Sc2FeCu3 (P-1, No. 2)
functional: ML-r²SCAN
formation energy: -0.1 eV/atom

ordered Ge0.2Si0.8C (I-4m2, No. 119)
functional: ML-HSE06
formation energy: -0.1 eV/atom

Ca2VO3 (C2/m, No. 12)
functional: ML-r2SCAN+U
formation energy: -2.9 eV/atom

MgGaBr5 (P-3m1)
functional: ML-r2SCAN+rVV10
formation energy: -1.2 eV/atom

HfRuB4 (Cmmm, No. 65)
functional: ML-r²SCAN
formation energy: -0.6 eV/atom

Ba2Si4NiAg (Cmcm, No. 63)
functional: ML-r²SCAN
formation energy: -0.4 eV/atom

Y2Tb2Si (C2/m, No. 12)
functional: ML-r²SCAN
formation energy: -0.3 eV/atom

Sr2TiZn4Au12 (C222, No. 21)
functional: ML-r²SCAN
formation energy: -0.4 eV/atom

Mn2Rh5NiB2 (P4/mbm, No. 127)
functional: ML-r²SCAN
formation energy: -0.4 eV/atom

MnSnTeO6 (P-31c)
functional: ML-r²SCAN
formation energy: -1.6 eV/atom

Ba6Sr4Zr5Ti2Sn3O30 (Pm, No. 6)
functional: ML-r²SCAN
formation energy: -3.2 eV/atom

La2Hf2O7 (Fd-3m)
functional: ML-r2SCAN+rVV10
formation energy: -3.9 eV/atom

FeTi2NbO8 (Cmmm, No. 65)
functional: ML-r2SCAN+U
formation energy: -2.9 eV/atom

PtAl6Ge2 (P-62m, No. 189)
functional: ML-r²SCAN
formation energy: -0.3 eV/atom

AgCrAs2O7 (C2, No. 5)
functional: ML-r2SCAN+U
formation energy: -1.5 eV/atom

Sn2P9 (C2/c, No. 15)
functional: ML-vdW-DF3-opt2
formation energy: 0.0 eV/atom